# Neural-network predictions for real and hypothetical materials (not simulated directly)

When V7Co2SiPt4W (No. 10) is calculated with ML-DFT (r2SCAN), the plasma energy ħω_p is 2.65 eV. We ran ML-HSE06 + spin-orbit coupling on the junction between Ga0.5625In0.4375As and GaP0.875As0.125, pseudomorphic on AlAs0.75Sb0.25(001) (remark: this method failed a lab check) and found that its VBM of In0.4375Ga0.5625As relative to GaAs0.125P0.875 is 0.13 eV. We ran ML-DFT (r2SCAN) on Hf2MoO7 (P-1) and found that its r2SCAN-calculated ε_inf is 4.69. When non-crystalline silicon lanthanum aluminum oxynitride (Si0.61La0.35Al0.04O1.078N0.484) is calculated with ML-DFT (r2SCAN) (remark: a learned potential made the glass), the predicted electronic gap counting tail states is 3.31 eV. When I-4 ZnIn2Se4(100) on F-43m InP(110) is calculated with ML-r²SCAN+rVV10 with HSE06 band edges, the VBM of ZnIn2Se4 relative to InP is -0.45 eV. When SrSi6N8(100) (Imm2)/SiGe(110) (F-43m) is calculated with ML-r²SCAN+rVV10 with HSE06 band edges, the VBM of SrSi6N8 relative to SiGe is -2.58 eV. When the (10-12) surface of BaTiGe3O9 (P-6c2) is calculated with ML-DFT (r2SCAN), the surface energy per unit area is 1.14 J m-2. We ran ML-DFT (r2SCAN) on KNd2TaO6 (No. 12) (at 300 K) and found that its isotopically pure κph is 4.6 W/m·K. We ran ML-r²SCAN+rVV10 on non-crystalline In0.77Al0.15Sn0.08Ox (remark: a learned potential made the glass) and found that its energy of formation from the elements is -1.98 eV/atom. We ran ML-DFT (r2SCAN) on Ba4Ca12Hf7WO32 (No. 2) and found that its isotropic average of the lattice thermal conductivity tensor at room temperature without isotopic disorder (phonon Boltzmann equation, r2SCAN meta-GGA) is 2.58 W/m·K. When the (010) surface plane of Co3Al2B2 (No. 65) is calculated with ML-DFT (r2SCAN), the surface energy per unit area is 1.86 J m-2. When the CuS2/Ga2AsSb(110) metal-semiconductor junction is calculated with ML-DFT (r2SCAN), the interface energy E_int is -0.14 J m-2. When the junction between Bi0.5La0.5AlO3 and Ag0.5Na0.5TaO3, pseudomorphic on Sr0.5Pb0.5Sn0.25Ti0.75O3(001) is calculated with an ML model of a dielectric-dependent hybrid + spin-orbit coupling (remark: this method failed a lab check), the VBM of La0.5Bi0.5AlO3 relative to Na0.5Ag0.5TaO3 is -0.26 eV. We ran ML-DFT (r2SCAN) on a crystalline Zr3ScN4/a-HfO2 gate stack (remark: a learned potential made the glass) and found that its work of separation with slabs frozen at the interface geometry is 2.16 J m-2. When Rb3Ba3SrCaU2O12 (No. 15) is calculated with ML-r²SCAN+U, the shear elastic modulus is 34.9 GPa. We ran ML-DFT (r2SCAN) on CoRh4ZnGa2 (P4/mmm) and found that its ΔHf is -0.53 eV/atom. We ran ML-DFT (r2SCAN) on PrZr4NiPt (No. 121) and found that its plasma energy ħω_p is 2.20 eV. We ran ML-r²SCAN with HSE06 band edges on La on V's site in LaVO4 (I41/amd) (in the growth that favours it most) (remark: further charges may be stable) and found that its formation energy with the Fermi level at midgap is 4.12 eV. We ran ML-DFT (r2SCAN) on C34H28N6O2 (P-1) and found that its high-frequency dielectric constant is 3.18. When the (301) surface of Sc4GaS3 (I4/mmm) is calculated with ML-r²SCAN+rVV10, the surface energy per unit area is 1.01 J m-2. When a Cl-for-S substitution (Cl_S) in Ba3TiS5 (No. 140) is calculated with ML-r²SCAN+rVV10 with HSE06 band edges (remark: further charges may be stable), the (+1/0) defect level above the top of the valence band is 2.07 eV. We ran ML-r²SCAN+D3 on amorphous Si29As13Te58 (remark: a learned potential made the glass) and found that its form. energy is 0.03 eV/atom. We ran ML-r²SCAN with HSE06's shift on amorphous Hf66Si20Ti14 oxynitride with 59% N (remark: a learned potential made the glass; this method failed a lab check) and found that its predicted Tauc gap energy ET is 3.11 eV. When the (101) surface plane of PdScRh6 (No. 123) is calculated with ML-DFT (PBEsol), the work function φ is 4.54 eV.